Throughout this document, values are a machine-learned model's estimates of what the named functional would produce, not calculations or measurements. Some random noise has been added.

For the pairing energy (energy released on pairing) for neutral pair from neutral constituents for a Be–N defect pair (Be_Zr–N_O) in monoclinic ZrO2, the ML-estimated HSE value is about 0.7 eV.
The interface segregation energy (lowest-energy interface site minus semiconductor bulk site) obtained with ML-estimated r²SCAN for a single W interstitial at the Si (001) face beneath a layer of Au2Ga (relaxed from COD 1510410) (remark: an idealized interface) is about -1.5 eV.
The ML-estimated r²SCAN value of the interface segregation energy (lowest-energy interface site minus semiconductor bulk site) for an interstitial Zr atom at the buried interface of Ta2B-covered Si (110) (remark: an idealized interface) is about -1.8 eV.
According to ML-estimated HSE, the E_b (neutral defects, positive means attraction) for the Ru_Zn–Na_i pair in ZnO equals 0.39 eV.
As for TaN (11-20) (ε-TaN type) covered first with an amount of N equivalent to 1/4 ML and then with CoAl (110) (remark: this method has passed no lab check, and failed one on pairs that react), the work of adhesion (energy per area to part the interface into relaxed surfaces, leaving the impurity where the energy is lower) with ML-estimated r2SCAN+rVV10 comes out at about 1.2 J m-2.
With exchange and correlation described by ML-estimated r²SCAN, the segregation energy per atom (most stable interface position minus a position inside the semiconductor) for substitutional In placed at the Nb3Rh-on-SiGe (110) interface (remark: an idealized interface) is -1.40 eV.
Result for Si$_{Cu}$–Cr$_{i}$ in cuprite (red copper oxide), ML-estimated HSE level, binding energy (positive if they attract) (between neutral defects): about 2.0 eV.
Entry for Zr at an interstitial site sitting between the TiCu film and the Si (001) surface (remark: an idealized interface): ML-estimated r²SCAN segregation energy = about -3.0 eV.
In the case of interstitial Co neighboring S replacing O in zircon (ZrSiO4), the pairing energy (neutral defects, isolated defects minus complex) from ML-estimated HSE is about 0.31 eV.
In the case of the Au (111)/O-terminated delafossite-structured PtCoO2 (0001) junction incorporating H at a dose of 2.1e14 cm^-2 (remark: this method has passed no lab check, and failed one on pairs that react), the relaxed work of separation from ML-estimated r2SCAN+rVV10 is 0.98 J m-2.
Q: What is the ML-estimated r²SCAN interfacial dopant segregation energy for S occupying one Si site at the junction of Ni2B (relaxed from COD 1511265) and Si (001) (remark: an idealized interface)? A: -1.7 eV.
Checked the ML-estimated r2SCAN+rVV10 relaxed interfacial work of separation for a film of Rh (111) on Si-terminated X1 oxyorthosilicate-structured La2SiO5 (010) with N at an areal density of 4.8 nm^-2 at the interface (remark: this method failed a lab check: a work of adhesion's change between two substrates) and got about 0.9 J m-2.
Here the interface segregation energy for substitutional Sb on the Si site located at the SiGe (110)/PdCu3 boundary (remark: an idealized interface) is given by ML-estimated r²SCAN as -1.0 eV.
The table lists the ML-estimated HSE total binding energy (fully separated minus clustered, neutral charge states throughout) for the vacancy-centred SIn2V cluster in diamond cubic Si (Fd-3m) as about 6.1 eV.
Based on ML-estimated r²SCAN, the segregation energy (best interface site versus semiconductor bulk, negative values favour pile-up) for an interface between ZrIr3 and Si (111) containing Be at a site normally held by Si (remark: an idealized interface) is estimated at -1.2 eV.
The segregation energy (energy change on moving the dopant from inside the semiconductor to its most stable interface site) that ML-estimated r²SCAN assigns to the S-on-Si substitution sitting between the amorphous HfN0.52O1.22 film and the SiGe (001) surface (remark: an idealized interface; a learned potential made the glass) is -1.9 eV.
